SrSm2CoHPO2F2 [R3m, #160] | ML-r²SCAN | shear modulus G 50 GPa